Approximate values from a learned model for known or invented materials (not first-principles results).

Rh2B in I4/mcm, neutral rhodium monovacancy, μ_Rh at the Rh-rich limit; ML-r2SCAN; defect formation energy: 1.58 eV
Sr2MgWO6 in I4/m, gadolinium-on-magnesium substitution, in the growth environment that most promotes this defect; ML-r²SCAN with HSE06 band edges (remark: further charges may be stable); defect formation energy E^f for a mid-gap Fermi level: -1.00 eV
La5InAl2 in I4/mcm; ML-r2SCAN; ωp: 1.83 eV
amorphous B40O7Si53 (2.531 g/cc); ML-r²SCAN+rVV10 (remark: a learned potential made the glass); formation energy: 0.03 eV per atom